Q: What does ML-r2SCAN+U shifted to the HSE06 gap give for monoclinic VAsO$_2$Br [P2$_1$/m, No. 11]?
A: The n(589 nm) is 2.1.

Q: What does ML-r2SCAN+rVV10 shifted to the HSE06 gap give for orthorhombic KSr$_2$PaS$_5$ [Immm, No. 71]?
A: The n(589 nm) is 2.3.

Task: estimate the ML model of an independent-particle absorption spectrum (r2SCAN+rVV10, shifted to HSE06's gap) result for Li2BeSnS4 [Pc].
Answer: n(589 nm) 2.3

Q: What does ML-r2SCAN+rVV10 shifted to the HSE06 gap give for orthorhombic Cs$_2$PtBr$_2$I$_2$ [Cmmm, No. 65]?
A: The n(589 nm) is 1.9.

Task: estimate the ML-r2SCAN shifted to the HSE06 gap result for monoclinic Sr$_2$TiF$_8$ [C2/m, No. 12].
Answer: n(589 nm) 1.5

Q: What does ML-r2SCAN+rVV10 shifted to the HSE06 gap give for BeCl4InNa [P2_1/m, No. 11]?
A: The n(589 nm) is 1.9.

Q: What does ML-r2SCAN shifted to the HSE06 gap give for monoclinic Na$_3$LiZnTeO$_6$ [C2, No. 5]?
A: The n(589 nm) is 1.8.

Q: What does ML-r2SCAN shifted to the HSE06 gap give for monoclinic Ga$_2$BN$_3$ [Pc, No. 7]?
A: The n(589 nm) is 2.2.